Y–C glass (67 at.% Y and 33 at.% C, ρ = 1.972 g/cm³) was studied in ML-r²SCAN+rVV10 (remark: a learned potential made the glass), where its Young's modulus equals 56 GPa.